Estimates from a network trained on simulations for real and hypothetical materials (not first-principles results).

formula	case	functional	surface energy σ [J m⁻²]
wurtzite LiCl	(10-10)-oriented surface	ML-r2SCAN+rVV10	0.34